Machine-learning estimates, not calculations

## P6/mmm AlB2(0001) on P63/mmc Cr2AlC(0001)
ML-r²SCAN+rVV10 results
W_sep: 5.21 J/m²

## CuAl(11-2)/MoSe₂(0001) stack
ML-r²SCAN+rVV10 results
remark: this method failed a lab check: work of separation
W_sep: 0.7 J/m²